# Predictions of a model fitted to DFT for possibly hypothetical materials (not first-principles results)

compound & space group & method & ħω_p [eV] \\
\hline
Y$_2$InSe & Cmcm, orthorhombic & ML-r2SCAN & 3.03 \\
La$_3$SbN & P4/mbm, tetragonal & ML-r²SCAN+rVV10 & 3.79 \\
Mn$_7$Be & I4/mmm, tetragonal & ML-r2SCAN & 3.19 \\
SrPdAs$_2$ & Cmcm, orthorhombic & ML-r2SCAN & 4.36 \\
Sc$_2$Cu$_{17}$ & R-3m, rhombohedral & ML-r2SCAN & 4.64 \\
Ca$_5$Cu$_2$Au & I4/mcm, tetragonal & ML-r2SCAN & 2.95 \\
Rh$_4$GeSi$_3$ & Pm, monoclinic & ML-r2SCAN & 3.82 \\
SrY3Mg8Cr4Au16 & Amm2 & ML-r2SCAN & 3.27 \\
RhPd$_2$Cu$_5$ & R-3m, rhombohedral & ML-r2SCAN & 5.15 \\
W$_3$Co$_3$B$_4$ & Amm2, orthorhombic & ML-r2SCAN & 2.80 \\
Mg5InGa4 & P4/mmm & ML-r2SCAN & 9.25 \\
HfSc$_2$Ge$_2$ & P2$_1$/c, monoclinic & ML-r2SCAN & 2.09 \\
YSc$_5$Ga$_2$Cu$_4$Bi$_3$ & P-62m, hexagonal & ML-r2SCAN & 2.13 \\
YbTi$_6$Mo$_2$SN$_5$ & P3m1, trigonal & ML-r2SCAN & 2.42 \\
Ba$_2$Ni$_6$SrSb & C2/m, monoclinic & ML-r²SCAN+rVV10 & 1.95 \\
Ti10InSbSe4S12 & C2/m & ML-r2SCAN & 1.82 \\
CaPd$_6$Cu$_5$ & Immm, orthorhombic & ML-r2SCAN & 4.48 \\
Fe2Co3Ge & C2/m & ML-r2SCAN & 5.37 \\
CoScN$_2$ & R3m, rhombohedral & ML-r2SCAN & 2.21 \\
CaPdAl$_4$ & Pmma, orthorhombic & ML-r2SCAN & 3.64 \\
La2HfN3 & C2/m & ML-r2SCAN & 4.33 \\
Ti$_2$Rh$_3$Zn & P4/mmm, tetragonal & ML-r2SCAN & 3.68 \\
Y2Zr4Co7SiSn & Pmmm & ML-r2SCAN & 2.33 \\
Ca$_2$Ag$_2$Cu$_3$ & C2/m, monoclinic & ML-r2SCAN & 5.13 \\